Estimated by a model fitted to DFT

surrogate r²SCAN+rVV10 predicts that Fm-3m aluminum(111)/Fddd BaAu2P4(001) (remark: this method failed a lab check: work of separation) has a work of separation (WoS) of 1.63 J/m2.

surrogate r²SCAN+rVV10 predicts that I4/mcm CuAl2(110) on P21/c MoO2(010) has a work of separation (WoS) of 2.35 J/m2.

surrogate r²SCAN+rVV10 gives Fm-3m indium monotelluride (111)/Cmcm scandium monosilicide (010) a work of separation (WoS) of 1.41 J/m2.

surrogate r²SCAN+rVV10 predicts that Pnma yttrium scandate (100)/Fm-3m mercuric fluoride (110) has a work of separation (WoS) of 2.2 J/m2.

surrogate r²SCAN+rVV10 predicts that barium(110)/niobium carbide (001) (remark: this method has passed no lab check, and failed one on pairs that react) has an interfacial cleavage energy of 1.32 J/m2.

surrogate r²SCAN+rVV10 predicts that Pm-3m TmIn3(100)/Pm-3m PrHg(110) has a work of separation (WoS) of 1.8 J/m2.

surrogate r²SCAN+rVV10 predicts that Pm-3n trivanadium silicide (100)/Fm-3m lanthanum dihydride (111) has a work of separation (WoS) of 2.26 J/m2.

surrogate r²SCAN+rVV10 gives platinum(001)/bismuth oxide (010) (remark: this method failed a lab check: a work of adhesion's change between two substrates) an interfacial cleavage energy of 1.18 J/m2.